GdO₆Ta₃ (P6₃22, No. 182) by ML-DFT (r2SCAN) (remark: without LO-TO splitting) -> ω_max(Γ) 700 cm-1
Al₄Co₃Cu₆Fe₂Ir (Imm2, No. 44) by ML-DFT (r2SCAN) (remark: without LO-TO splitting) -> ω_max(Γ) 363 cm-1